Learned estimates of DFT results for known or invented materials:

ML-DFT-r2SCAN run on a-HfSiO4 with a Mg3Sn overlayer, with 2 O/nm² at the interface (remark: a learned potential made the glass) finished: rigid work of separation = 1.85 J/m^2
ML-r2SCAN with HSE06 band edges run on FeSbTe (space group No. 14), Sb vacancy, at the defect's most favorable μ limit (remark: further charges may be stable) finished: formation energy (E_F = E_g/2) = 1.83 eV
ML-r2SCAN+rVV10 run on trigonal GeO2 (10-11)/4H SiC (11-20) stack (remark: this method failed a lab check) finished: ideal work of separation = 2.60 J/m^2
ML-r2SCAN+rVV10 run on PtCuCl6 (space group No. 12) finished: electron effective mass = 10.0 mₑ
ML-r2SCAN+U run on MgAl2TiO6 (space group Pmm2) finished: predicted bandgap = 3.55 eV
ML-r2SCAN with HSE06 band edges run on MnLiP (space group No. 55), Zn-for-Li substitution, at the defect's most favorable μ limit (remark: further charges may be stable) finished: formation energy (E_F = E_g/2) = 0.60 eV
ML-DFT-r2SCAN run on SrMgZnSn2 (space group I-4m2) finished: free-carrier plasma frequency = 2.94 eV
ML-DFT-r2SCAN run on Cu(S) alloy at 400 K finished: GB segregation free energy = -1.04 eV
ML-r2SCAN+rVV10 with HSE06 band edges run on ZrAl3 (001) on an InSe (0001) (P63/mmc) substrate (remark: this method failed a lab check) finished: Schottky barrier height for electrons = 0.30 eV
ML-DFT-r2SCAN run on amorphous Te41Ge30Sb16Se13 (remark: a learned potential made the glass) finished: total dielectric constant (electronic + ionic) = 33.8
ML-r2SCAN+rVV10 with HSE06 band edges run on cubic TaN (100) on a TlCl (100) substrate (remark: this method failed a lab check) finished: Schottky barrier height for electrons = -0.16 eV
ML-TASK run on LiGaC (space group F-43m) finished: predicted bandgap = 1.57 eV